Values estimated by a neural network for possibly hypothetical materials (not first-principles results):

ML-r²SCAN run on Ca₄Hg₃Au(110) surface [I4/mmm, no. 139] finished: surface energy = 0.68 J/m2
ML-r2SCAN+rVV10, quasi-harmonic to first order run on Ag₂Sc₃AsS₄ [R3̄m, no. 166] finished: mean linear thermal expansion at 300 K by r2SCAN = 15.1 10⁻⁶/K
ML-r²SCAN run on Sr₄CaSi₂ [P2₁/m, no. 11] finished: plasma frequency = 0.89 eV
ML-r2SCAN+rVV10 run on HgIn₂Te₃ [R3m, no. 160], neutral Te vacancy (VTe), at the Te-rich extreme finished: formation energy = 1.35 eV
an ML model of a dielectric-dependent hybrid + spin-orbit coupling run on SrGe₀.₂₅Ti₀.₇₅O₃/PbSnO₃ interface, coherently strained to (001)-oriented SrSnO₃ (remark: this method failed a lab check) finished: electron barrier from the first layer into the second = 0.03 eV
ML-r²SCAN run on 88SiO2·12TiO2 glass (remark: a learned potential made the glass) finished: predicted gap with tail states = 4.03 eV
ML-r2SCAN+rVV10 with HSE06 band edges run on CdSbP [C2, no. 5], S atom occupying a P lattice site (SP) (remark: further charges may be stable) finished: transition level above valence band (0/-1) = 0.80 eV
ML-r2SCAN, quasi-harmonic to first order run on SrZn2InAl [I-4] finished: mean linear thermal expansion at 300 K by r2SCAN = 17.6 10⁻⁶/K